Approximate values: calculated results with some random noise added.

According to approximate r2SCAN meta-GGA, the relative energy of the most stable configuration found at 4.31 Å separation (q = +1, closest pair set to zero) for the V_{O}-Ga_{Zr} associate in monoclinic ZrO2 (P2_1/c) equals about 0.7 eV.
The approximate HSE06 hybrid DFT number for the dopant segregation energy (interface minus Ge bulk) of In_Ge or In_Si at the Ge/Si(001) interface (1.69×10¹⁴/cm²) is 0.1 eV.
Entry for Ar_{i} migration in cubic CdTe (F-43m, zinc-blende, net charge 0): approximate HSE06 hybrid DFT migration barrier for 3D diffusion = 0.82 eV.
Approximate HSE06 hybrid DFT puts the trap depth E_c − E_t (1-/3-) for the Y_{Ti}-Mg_{Ti} associate in anatase TiO2 (I4_1/amd) at about 2.05 eV.
Modelling Li on Ga's site next to interstitial F in wurtzite GaN (P63mc) (remark: Li_Ga–F_i(0) can rearrange into a lower defect; Li_Ga–F_i can rearrange into a lower defect; F_i can rearrange into a lower defect) with approximate HSE06 hybrid DFT, one finds that the pairing energy (positive = bound) for neutral pair from neutral constituents is 2.04 eV.
For a system consisting of the Y_{Hf}-C_{O} associate in monoclinic HfO2 (P2_1/c), the approximate HSE06 hybrid DFT pairing energy (positive = bound) for neutral pair from neutral constituents is 2.9 eV.
Going by approximate r2SCAN meta-GGA, the trap level E_t − E_v (1+/0) for the N_{O}-Al_{Si} associate in alpha-quartz SiO2 (P3_221) should be 0.3 eV.
Next is substitutional As on Si site 8 (6 Ti and 2 Si neighbors) in the film of the amorphous Ti0.62Si0.38/Si contact (sample 1), where approximate r2SCAN (Ansatz, on VASP's structure) puts the dopant segregation energy referenced to the bulk at about -0.70 eV.
Within the approximate r2SCAN+rVV10 with HSE06 band edges approximation, the band offset CBM(Mo0.75W0.25S2) − CBM(WTeS) for the 2D heterostructure MoxW1−xS2 (x = 0.75)/WTeS takes the value 0.35 eV.
The predicted trap level E_t − E_v (2+/1+) for the V_{O}-V_{La} associate in rhombohedral LaAlO3 (R-3c), using approximate r2SCAN meta-GGA, is -0.05 eV.
With the approximate r2SCAN+rVV10 functional, the ideal work of separation for Fm-3m TiN(100) on a Pm-3m TmAu(110) substrate works out to about 1.75 J/m².
If approximate r2SCAN meta-GGA is used for largely disordered ScY in contact with ZrO2, with 2 interfacial O atoms per nm² (remark: a learned potential made the glass), the resulting unrelaxed interfacial separation energy per unit area is 5.64 J/m².
What does approximate r2SCAN meta-GGA give for the energy at the In site in the seventh atomic layer of InP relative to the main interface site of interfacial Sc occupying Ga or In lattice sites in the In0.5Ga0.5As/InP(001) heterostructure (1.43×10¹⁴/cm²)? -0.02 eV.
Result for the V_{O}-Sc_{Mg} associate in B1 MgO, approximate HSE06 hybrid DFT level, pairing energy (positive = bound) for neutral pair from neutral constituents: about 0.40 eV.
Question: For the H_{i}-Hf_{Zr} associate in monoclinic ZrO2 (P2_1/c), what is the pairing energy (positive = bound) for (Hf_{Zr}-H_{i})^1+ formed from Hf_{Zr}^0 + H_{i}^1+ in approximate HSE06 hybrid DFT? Answer: about -0.55 eV.
